Machine-learning estimates, not calculations

According to ML-predicted r2SCAN+rVV10, Fm-3m ZrN(100)/P6/mmm YB2(11-20) has an interfacial work of separation of 2.03 J/m2.
According to ML-predicted r2SCAN+rVV10, P-6m2 NbN(10-10) on P63/mcm Y5Ge3(0001) has an interfacial work of separation of 2.14 J/m2.
According to ML-predicted r2SCAN+rVV10, R-3m As(0001) on Pm-3m Ti3AlC(111) has an interfacial work of separation of 2.43 J/m2.
At the ML-predicted r2SCAN+rVV10 level, P4/mbm Mo3B2(201)/Fm-3m Au(100) shows an interfacial work of separation of 3.15 J/m2.
At the ML-predicted r2SCAN+rVV10 level, Fm-3m Ag(111)/P6_3mc CdSe(0001)B (remark: this method failed a lab check: work of separation) shows an interfacial work of separation of 0.98 J/m2.
According to ML-predicted r2SCAN+rVV10, Cmcm SrSn(001)/P4_2/mnm IrO2(110) has an interfacial work of separation of 2.6 J/m2.
At the ML-predicted r2SCAN+rVV10 level, P21/m NbSe3(001) on Fd-3m Ge(110) (remark: this method failed a lab check: work of separation) shows an interfacial work of separation of 1.08 J/m2.
At the ML-predicted r2SCAN+rVV10 level, Pd(111) deposited on Sc-terminated ScB2(0001) (remark: this method has passed no lab check, and failed one on pairs that react) shows an interfacial work of separation of 5 J/m2.
At the ML-predicted r2SCAN+rVV10 level, I4/mmm Y2BiO2(001)/I4/mcm Hf2Ge(101) shows an interfacial work of separation of 1.96 J/m2.
At the ML-predicted r2SCAN+rVV10 level, Pm-3m VRh3(100)/R-3m Bi3Se4(0001) shows an interfacial work of separation of 2.89 J/m2.
At the ML-predicted r2SCAN+rVV10 level, Al(111) deposited on Mo2N(101) (remark: this method has passed no lab check, and failed one on pairs that react) shows an interfacial work of separation of 3.12 J/m2.
According to ML-predicted r2SCAN+rVV10, Fm-3m Yb(110)/P6_3/mmc GaSe(0001) (remark: this method failed a lab check: work of separation) has an interfacial work of separation of 0.92 J/m2.
At the ML-predicted r2SCAN+rVV10 level, Fm-3m Ir(111)/P-6m2 MoP(10-11) shows an interfacial work of separation of 4.57 J/m2.
According to ML-predicted r2SCAN+rVV10, I4/mmm Bi2O2Se(103) on Fm-3m AgCl(110) has an interfacial work of separation of 0.83 J/m2.
According to ML-predicted r2SCAN+rVV10, P4_2/mnm V8N(100)/Fm-3m SrS(100) (remark: this method failed a lab check: work of separation) has an interfacial work of separation of 1.4 J/m2.
At the ML-predicted r2SCAN+rVV10 level, P-31c Ti3O(0001)/Pa-3 PdSb2(111) shows an interfacial work of separation of 3.43 J/m2.
According to ML-predicted r2SCAN+rVV10, P6_3/mmc Be(0001)/P6/mmm LaGa2(10-11) has an interfacial work of separation of 2.18 J/m2.
At the ML-predicted r2SCAN+rVV10 level, Fd-3m YNi2(111)/Cmcm CsCuO(110) (remark: this method failed a lab check: work of separation) shows an interfacial work of separation of 0.57 J/m2.
According to ML-predicted r2SCAN+rVV10, Pa-3 MgTe2(100)/R3m GeTe(11-20) has an interfacial work of separation of 0.33 J/m2.
According to ML-predicted r2SCAN+rVV10, P-3m1 ThCu2P2(10-11)/P6_3/mmc TlInS2(10-10) has an interfacial work of separation of 0.89 J/m2.
At the ML-predicted r2SCAN+rVV10 level, P6_3/mcm Ti5Si3(10-10)/P6_3/mmc Ti(0001) shows an interfacial work of separation of 4.39 J/m2.
At the ML-predicted r2SCAN+rVV10 level, Pnnm NiSb2(101)/C2/m Pt3Si(110) shows an interfacial work of separation of 2.04 J/m2.
At the ML-predicted r2SCAN+rVV10 level, C2/m TaAs2(20-1)/Fm-3m RbBr(100) (remark: this method failed a lab check: work of separation) shows an interfacial work of separation of 0.32 J/m2.
According to ML-predicted r2SCAN+rVV10, Pm-3m PrMg(110)/Fm-3m Rb2O(110) (remark: this method failed a lab check: work of separation) has an interfacial work of separation of 1.07 J/m2.
At the ML-predicted r2SCAN+rVV10 level, P-3m1 AgScSe2(10-12)/R-3c Ga2O3(01-12) shows an interfacial work of separation of 1.01 J/m2.
According to ML-predicted r2SCAN+rVV10, P6/mmm MgB2(10-10)/C2/m As2Te3(001) (remark: this method failed a lab check: work of separation) has an interfacial work of separation of 1.47 J/m2.
At the ML-predicted r2SCAN+rVV10 level, Sc(0001) deposited on Mg-terminated KMgF3(001) (remark: this method failed a lab check: a work of adhesion's change between two substrates) shows an interfacial work of separation of 0.9 J/m2.
At the ML-predicted r2SCAN+rVV10 level, P6_3/mmc Er(0001)/Pm-3m TbZn(110) shows an interfacial work of separation of 2.37 J/m2.
According to ML-predicted r2SCAN+rVV10, I4_1/amd Sn(101)/I4/mmm Ba2ZrO4(110) (remark: this method failed a lab check: work of separation) has an interfacial work of separation of 0.77 J/m2.
According to ML-predicted r2SCAN+rVV10, P4_2/mnm MoO2(001)/I4/mmm In(001) has an interfacial work of separation of 1.04 J/m2.
At the ML-predicted r2SCAN+rVV10 level, P2_1/c MoO2(010)/R-3 CaPtF6(01-12) (remark: this method failed a lab check: work of separation) shows an interfacial work of separation of 0.87 J/m2.
At the ML-predicted r2SCAN+rVV10 level, Pnma TiSi(110)/P6_3/mmc Cr2AlC(0001) shows an interfacial work of separation of 4.26 J/m2.